These calculated values have been blurred a little, so none is exact

InGaZnO4, N(i) with charge -1, ordered crystalline by approximate HSE06 -> migration barrier (along [0 1 0]) 1.12 eV
HfSiO4 (I41/amd), V_Hf vacancy paired with a missing O atom by approximate HSE06 -> (0/-2) level measured from the valence band maximum 1.64 eV